Machine-learning estimates, not calculations

bixbyite In2O3 [Ia-3], W on In's site next to interstitial K by ML-estimated hybrid DFT (HSE06) (remark: shallow levels aren't counted) => (3+/4+) CTL above the VBM 2.28 eV
wurtzite ZnO [P63mc], Ag on Zn's site next to Hf on Zn's site by ML-estimated hybrid DFT (HSE06) (remark: shallow levels aren't counted) => (+/2+) CTL above the VBM 0.33 eV
alpha-Al2O3 [R-3c], defect pair of an In atom occupying an Al lattice site and an Y atom occupying an Al lattice site by estimated hybrid DFT (HSE06) (remark: shallow levels aren't counted) => (0/+) CTL above the VBM 0.51 eV
alpha-quartz SiO2, defect pair of a Sr atom occupying a Si lattice site and Cu at an interstitial site by ML-predicted hybrid DFT (HSE06) (remark: shallow levels aren't counted) => (−/0) CTL above the VBM 2.92 eV
Si, defect pair of a Cl substitutional and Cu at an interstitial site by ML-hybrid DFT (HSE06) (remark: shallow levels aren't counted) => (0/+) CTL above the VBM 0.64 eV
4H-SiC, defect pair of a P atom occupying a Si lattice site and a Zn atom occupying a C lattice site by ML-hybrid DFT (HSE06) (remark: shallow levels aren't counted) => (0/+) CTL above the VBM 0.74 eV
m-HfO2, defect pair of Li at an interstitial site and N at an interstitial site by estimated hybrid DFT (HSE06) (remark: shallow levels aren't counted) => (2−/0) CTL above the VBM 3.43 eV
baddeleyite (ZrO2), defect pair of an In atom occupying a Zr lattice site and a Re atom occupying a Zr lattice site by ML-predicted hybrid DFT (HSE06) (remark: shallow levels aren't counted) => (−/0) CTL above the VBM 3.9 eV
GaP, defect pair of a Ta atom occupying a Ga lattice site and Li at an interstitial site by estimated hybrid DFT (HSE06) (remark: shallow levels aren't counted) => (0/+) CTL above the VBM 1.83 eV
ZrHfO4 [Pc], defect pair of a W atom occupying a Hf lattice site and a Zn atom occupying a Zr lattice site, ordered mixed crystal by estimated hybrid DFT (HSE06) (remark: shallow levels aren't counted) => (3−/2−) CTL above the VBM 4.98 eV
GaN, defect pair of a Mn atom occupying a Ga lattice site and a Na atom occupying a Ga lattice site by surrogate hybrid DFT (HSE06) (remark: shallow levels aren't counted) => (−/0) CTL above the VBM 1.28 eV
β-Ga2O3, defect pair of a C atom occupying an O lattice site and a Re atom occupying a Ga lattice site by ML-hybrid DFT (HSE06) (remark: shallow levels aren't counted) => (4+/6+) CTL above the VBM 1.46 eV
beta-Si3N4 [P63/m], defect pair of an Y atom occupying a Si lattice site and a N monovacancy by ML-hybrid DFT (HSE06) (remark: shallow levels aren't counted) => (2−/−) CTL above the VBM 3.9 eV
zircon (ZrSiO4), defect pair of a Lu atom occupying a Si lattice site and a Nb atom occupying a Si lattice site by estimated hybrid DFT (HSE06) (remark: shallow levels aren't counted) => (2−/−) CTL above the VBM 5.76 eV
zinc blende SiGe [F-43m], defect pair of a Bi atom occupying a Ge lattice site and a C atom occupying a Ge lattice site, ordered mixed crystal by surrogate hybrid DFT (HSE06) (remark: shallow levels aren't counted) => (0/+) CTL above the VBM 1.03 eV